These calculated values have been blurred a little, so none is exact.

For O on N's site next to Zr on Al's site in wurtzite AlN (P63mc), the transition level above valence band (+1/0) expected from approximate hybrid DFT (HSE06) is 4.52 eV.
Next is Ir-vacancy-assisted migration of Ir-site Sn in fcc Ir, where approximate DFT (r2SCAN) puts the migration barrier (in all three dimensions) at 2.33 eV.
We consider cubic ZrRu(100) on cubic Cs$_{2}$SnCl$_{6}$(100) (remark: this method failed a lab check: a barrier's change between two metals on one substrate), for which the approximate r2SCAN+rVV10 with HSE06 band edges hole barrier is 2.9 eV.
Density functional theory with approximate hybrid DFT (HSE06) puts the metastable transition level below conduction band (-3/-4) for Mg at the Si position paired with an interstitial O atom in β-Si$_{3}$N$_{4}$ (remark: the host may rearrange around Mg_Si–O_i(-4); Mg_Si–O_i(-4) may not be converged; Mg_Si–O_i can rearrange into a lower defect) at about 2.47 eV.
Turning to the hydrogen interstitial at the interface between In$_{0.25}$Ga$_{0.75}$N and the GaN(0001) substrate (incorporated dose: 2.85x10^14 at/cm2), the approximate hybrid DFT (HSE06) segregation energy (from the interior of GaN) amounts to about -0.6 eV.
The transition level above valence band (+5/+4) that approximate PBE0 assigns to Ca on Al's site next to N on O's site in α-Al2O3 (R-3c) (remark: Ca_Al–N_O(+5) may not be converged; Ca_Al–N_O(+4) can rearrange into a lower defect; Ca_Al–N_O(+4) may not be converged; the host may rearrange around Ca_Al–N_O(+4)) is 0.22 eV.
For the work of separation for cubic KCl(110) covered by monoclinic Ba$_{2}$TiO$_{4}$(10$\bar{1}$), the approximate r2SCAN+rVV10 value is 0.7 J/m².
Going by approximate hybrid DFT (HSE06), the transition level above valence band (+4/+2) for C at the O position paired with Sr at the Zr position in monoclinic ZrO$_{2}$ (P2$_{1}$/c, No. 14) (remark: C_O–Sr_Zr(+4) is lower with its parts further apart; the host may rearrange around C_O–Sr_Zr(+4); C_O–Sr_Zr(+4) may not be converged) should be 2.99 eV.
For the hole barrier for the SiGe(110)–Ti$_{3}$Ir interface (remark: this method failed its lab check), the approximate r2SCAN with HSE06 band edges value is 0.65 eV.
Approximate HSE06+SOC | sample 11 of silicon contacted by amorphous Ti$_{0.50}$Si$_{0.50}$ with the Si atom at site 3 of plane 1 (adjacent to 6 Ti and 2 Si) replaced by S | shift of the electron barrier | 0.11 eV
Property: electron barrier from the lower sheet into the upper; system: the Mo$_{0.75}$W$_{0.25}$Se$_{2}$/PtSe$_{2}$ vdW heterojunction; approximate r2SCAN+rVV10 with HSE06 band edges value: about 0.4 eV.
Evaluating the binding energy (positive if they attract) (between neutral defects) for N at the O position paired with N at the O position in sapphire (Al$_{2}$O$_{3}$) with approximate hybrid DFT (HSE06) gives 1.12 eV.
We consider Ge at the Al position paired with La at the Al position in alpha-Al$_{2}$O$_{3}$ (R$\bar{3}$c, No. 167), for which the approximate hybrid DFT (HSE06) binding energy (positive if they attract) (between neutral defects) is -0.10 eV.
